Machine-learning estimates, not calculations

## InGaZnO4 (P2/m), As on In's site next to Ti on In's site, an ordered alloy
ML-HSE06 results
remark: shallow levels aren't counted
E(+3/+1) − E_VBM: 2.22 eV

## zircon-type HfSiO4, substitutional Na on the Si site and a single Nb atom replacing Hf on neighbouring sites
ML-predicted HSE06 results
binding energy (positive if they attract) (Fermi level at mid-gap): 1.77 eV